Estimated by a model fitted to DFT

{"compound": "zinc-blende GaAs", "space_group": "F-43m", "system": "Ca_Ga-Te_As complex", "method": "ML-estimated HSE06", "binding energy (positive if they attract) (Fermi level at the valence band's top) [eV]": 0.43}
{"compound": "bulk hexagonal BN", "system": "Cu interstitial next to interstitial F", "method": "surrogate HSE06", "complex binding energy with E_F at mid-gap [eV]": 1.71}
{"compound": "bixbyite In2O3", "system": "As_In substitutional defect and interstitial Mn side by side", "method": "ML-HSE06", "neutral complex dissociation energy [eV]": 1.13}
{"compound": "monoclinic ZrO2", "system": "complex of Cl in place of one O atom and a Zr atom at an interstitial site", "method": "ML-estimated HSE06", "pair binding energy at total charge +4 [eV]": -0.35}